At the ML-r²SCAN level, intermetallic Hf24Ti16Bi5 (10-10) [P-31m] shows a surface energy γ of 1.57 J m-2.